Surrogate-model predictions for known or invented materials (not first-principles results).

When Al11Er14GeN7O29 (I4mm, #107) is calculated with ML-DFT-r2SCAN, the polaronic electron mass is 1.0 m_0. We ran ML-DFT-r2SCAN on KNaEuTaO5 (P4/nmm) and found that its polaronic electron mass is 5 m_0. When Ca2CdSeS2 (Cmcm) is calculated with ML-r2SCAN+rVV10 and r2SCAN, the polaronic electron mass is 0.4 m_0. When ordered Zn0.5Hg0.5Ga2Se4 (C2, #5) is calculated with ML-r2SCAN+rVV10 and r2SCAN, the polaronic electron mass is 0.15 m_0. We ran ML-DFT-r2SCAN on ordered BeGeAs1.5P0.5 (C2, #5) and found that its polaronic electron mass is 0.36 m_0. We ran ML-DFT-r2SCAN on RhNaS2 (R-3m, #166) and found that its polaronic electron mass is 0.5 m_0. We ran ML-r2SCAN+rVV10 and r2SCAN on AgLaSrTe2S (Cmcm, #63) and found that its polaronic electron mass is 0.8 m_0. When zinc pyrophosphate (C2/m, #12) is calculated with ML-DFT-r2SCAN, the polaronic electron mass is 0.8 m_0. When palladium sulfate (C2/c, #15) is calculated with ML-DFT-r2SCAN, the polaronic electron mass is 5 m_0. When RbNH2SO3 (P2_1/c, #14) is calculated with ML-DFT-r2SCAN, the polaronic electron mass is 1.3 m_0. When La4O4SeS2 (Amm2, #38) is calculated with ML-DFT-r2SCAN, the polaronic electron mass is 0.7 m_0. When calcium indate (P3_2, #145) is calculated with ML-DFT-r2SCAN, the polaronic electron mass is 0.5 m_0.